A fitted model's guesses for materials that may not exist (not first-principles results)

ML-r²SCAN run on FrSiPNO7F (space group P-1), temperature: 300 K finished: lattice contribution to thermal conductivity in the isotopically pure limit = 1.48 W/(m K)
ML-r²SCAN run on Ca4Eu2Mg3N6 (space group P2), temperature: 300 K finished: lattice contribution to thermal conductivity in the isotopically pure limit = 3.7 W/(m K)
ML-r2SCAN+U run on NiPt3O6 (space group Cm), temperature: 300 K finished: lattice contribution to thermal conductivity in the isotopically pure limit = 28.8 W/(m K)
ML-r²SCAN run on K5AuO2Br2 (space group Pbam) finished: average lattice thermal conductivity κL at 300 K without isotope scattering (Boltzmann transport equation, r2SCAN) = 0.98 W/(m K)
ML-r²SCAN run on Ba2HfCr2B2S3F12 (space group P-3), temperature: 300 K finished: lattice contribution to thermal conductivity in the isotopically pure limit = 1.12 W/(m K)
ML-r²SCAN run on HfIn2S6 (space group Cmce), temperature: 300 K finished: lattice contribution to thermal conductivity in the isotopically pure limit = 3.5 W/(m K)
ML-r2SCAN+rVV10 run on Mg2BeZn3Se6 (space group P-1), temperature: 300 finished: average lattice thermal conductivity κL at 300 K without isotope scattering (Boltzmann transport equation, r2SCAN) = 8.3 W/(m K)
ML-r²SCAN run on Ba2InPO6 (space group Fm-3m) finished: average lattice thermal conductivity κL at 300 K without isotope scattering (Boltzmann transport equation, r2SCAN) = 6.1 W/(m K)
ML-r²SCAN run on CaCu2O4 (space group P-1) finished: average lattice thermal conductivity κL at 300 K without isotope scattering (Boltzmann transport equation, r2SCAN) = 14.2 W/(m K)
ML-r²SCAN run on SrCd2GeCl2 (space group Immm) finished: average lattice thermal conductivity κL at 300 K without isotope scattering (Boltzmann transport equation, r2SCAN) = 1.08 W/(m K)
ML-r2SCAN+U run on CuCoMnO4 (space group P4122), temperature: 300 K finished: lattice contribution to thermal conductivity in the isotopically pure limit = 6.0 W/(m K)
ML-r²SCAN run on Ca6ScGa(BO3)6 (space group R-3) finished: average lattice thermal conductivity κL at 300 K without isotope scattering (Boltzmann transport equation, r2SCAN) = 2.67 W/(m K)